Machine-learning estimates, not calculations

At the estimated r²SCAN+rVV10 level, Pb(111) on Ta-terminated TaN(0001) (ε-TaN structure) (remark: this method has passed no lab check, and failed one on pairs that react) shows a work of separation of 3.27 J/m². According to estimated r²SCAN+rVV10, a Zr₅Ge₃(101̄0)/BaSrTi₂O₆(100) [perovskite (110)] junction (remark: this method failed a lab check: work of separation) has a work of separation of 2.61 J/m². At the estimated r²SCAN+rVV10 level, Sb(0001) on MoO₂(100) (tugarinovite structure) (remark: this method has passed no lab check, and failed one on pairs that react) shows a work of separation of 0.52 J/m². At the estimated r²SCAN+rVV10 level, a ZnSiAs₂(110)/CdF₂(110) junction shows a work of separation of 1.44 J/m². At the estimated r²SCAN+rVV10 level, an Y₂C₃(110)/MoC(101̄0) junction shows a work of separation of 3.25 J/m². At the estimated r²SCAN+rVV10 level, a NiTe₂(0001)/Bi₂O₂Se(101) junction (remark: this method failed a lab check: work of separation) shows a work of separation of 0.37 J/m². According to estimated r²SCAN+rVV10, P63/mmc Co(10-10) on P4/nmm AgLaOS(001) (remark: this method failed a lab check: work of separation) has a work of separation of 1.71 J/m². According to estimated r²SCAN+rVV10, I-42d CuInS2(110) on P63/mmc TlInS2(0001) has a work of separation of 0.31 J/m². According to estimated r²SCAN+rVV10, a CoSi(100)/Ta₃B₂(110) junction has a work of separation of 4.4 J/m². According to estimated r²SCAN+rVV10, a NaRhO₂(101̄4)/ScN(100) junction has a work of separation of 3.03 J/m². According to estimated r²SCAN+rVV10, Pm-3m ScAl3(110) on I-42d MgSiAs2(101) (remark: this method failed a lab check: work of separation) has a work of separation of 1.86 J/m². According to estimated r²SCAN+rVV10, a Ti₅Te₄(110)/Bi₂O₂Te(112) junction (remark: this method failed a lab check: work of separation) has a work of separation of 0.71 J/m².